Surrogate-model predictions:

Formula  Space group  System  Method  Remark  Transition level above valence band (+1/0) [eV]
ordered In0.25Al0.75P  P-43m  iron substituting for aluminum  ML-DD-RSH-CAM  further charges may be stable  0.01
Sc2USr3P6  C2/m  phosphorus-on-scandium antisite defect  ML-r²SCAN with HSE06 band edges  further charges may be stable  0.71
ordered In0.875Ga0.125P  F-43m  magnesium substituting for indium  ML-HSE  further charges may be stable  0.01
MoIn6O12  R-3  rhenium substituting for molybdenum  ML-r²SCAN with HSE06 band edges  further charges may be stable  2.85
PbTeSe3  P2_1/c  tellurium-on-selenium antisite defect  ML-r²SCAN+rVV10 with HSE06 band edges  further charges may be stable  0.11
ZnHg2S3  R3  interstitial mercury  ML-r²SCAN+rVV10 with HSE06 band edges  further charges may be stable  1.20
TlLiPo  P4/nmm  magnesium substituting for lithium  ML-HSE  further charges may be stable  1.03
Ba2Sc2Te5  C2/m  Ce on Sc's site  ML-HSE  further charges may be stable  0.21
Bi2S2Se  R-3m  V on Bi's site  ML-r²SCAN+rVV10 with HSE06 band edges  further charges may be stable  0.43
Cu3POSe3  Cm  magnesium substituting for copper  ML-DD-RSH-CAM  further charges may be stable  1.59
ordered ZnTe0.5S0.5  Cm  tellurium-on-zinc antisite defect  ML-HSE  further charges may be stable  0.67
Sr3TeSe2  Cc  samarium substituting for strontium  ML-r²SCAN+rVV10 with HSE06 band edges  further charges may be stable; 4f levels left out  2.67